These calculated values have been blurred a little, so none is exact.

The table lists the approximate PBE0 pairing energy for Ba$_\text{Hf}^{×}$ + W$_\text{Hf}^{••}$ → (Ba$_\text{Hf}$–W$_\text{Hf}$)$^{••}$ (> 0 is attractive) for Ba on Hf's site next to W on Hf's site in monoclinic HfO2 (P21/c) (remark: the host may rearrange around Ba_Hf–W_Hf(+2); the host may rearrange around Ba_Hf(0)) as 0.08 eV.
In the case of the Al$_{0.25}$Ga$_{0.75}$N/GaN(0001) heterojunction with an interfacial Cl interstitial (2.85×10¹⁴ per cm²) (remark: a nearly equal site gives another shift), the segregation energy from bulk Al$_{0.25}$Ga$_{0.75}$N from approximate DFT-HSE06 is about -0.09 eV.
The approximate DFT-r2SCAN data give the migration barrier in all three dimensions for interstitial antimony diffusion in fluorite-type CaF$_2$ (Fm$\bar{3}$m, singly negative) (remark: The lowest form's or the saddle's largest moves, in the smaller cell and then in HSE06, add up to over 0.8 Å, so HSE06's value is less sure) as about 0.56 eV.
Approximate DFT-r2SCAN peak energy of the highest guest-atom jump for N migration by the vacancy mechanism in Al2O3 (R-3c, corundum, on O's site, paired with a vacancy of O, charge +1): 1.62 eV.
Applied to the phosphorus dopant replacing silicon at site 3 of plane 1, next to 2 Ti, 1 Ge and 2 Si atoms, at the interface between Si$_{0.5}$Ge$_{0.5}$ and amorphous Ti$_{0.62}$(Si,Ge)0.38 (sample 1), approximate r2SCAN (Ansatz, on VASP's structure) gives the bulk-to-site segregation energy as about -1.14 eV.
Entry for the As impurity occupying Si site 1 in the amorphous Ti$_{0.50}$Si$_{0.50}$ contact film on Si (sample 1, neighbouring atoms: 4 Ti and 1 Si): approximate r2SCAN (Ansatz, on VASP's structure) bulk-to-site segregation energy = about -1.1 eV.
Method: approximate DFT-HSE06; property: segregation energy from bulk Si$_{0.5}$Ge$_{0.5}$; structure: Tl replacing Ge or Si at the interface between Si$_{0.5}$Ge$_{0.5}$ and the Si(001) substrate (1.69×10¹⁴ per cm²) (remark: the alloy is an ordered stand-in); value: about 0.07 eV.
If approximate DFT-HSE06 is used for a substitutional bismuth atom neighboring a substitutional sulfur atom in Si, the resulting pairing energy for neutral defects (> 0 is attractive) is 1.60 eV.
With exchange and correlation described by approximate DFT-r2SCAN, the pairing energy for Zn$_\text{Cu}^{×}$ + Zn$_\text{Cu}^{×}$ → (Zn$_\text{Cu}$–Zn$_\text{Cu}$)$^{×}$ (> 0 is attractive) for a zinc atom occupying a copper lattice site neighboring a zinc atom occupying a copper lattice site in cubic Cu$_2$O (Pn$\bar{3}$m) is about 0.6 eV.
Next is interstitial gallium diffusion in rhombohedral LiTaO$_3$ (R3c, triply positive), where approximate DFT-HSE06 puts the E$_m$ in the (0 0 1) plane at about 2.70 eV.
Approximate r2SCAN (VASP, relaxed) predicts the electron barrier height shift for P_Si at the a-Ti$_{0.50}$Si$_{0.50}$/Si contact (sample 7, plane 2, site 2, neighbours: 1 Ti, 4 Si) to be about -0.10 eV.
The approximate DFT-r2SCAN prediction for the lowest energy found relative to the nearest-neighbour configuration for defects 4.41 Å apart in charge state -2 of a nitrogen atom occupying an oxygen lattice site neighboring a nitrogen atom occupying an oxygen lattice site in rutile GeO$_2$ is about 0.0 eV.
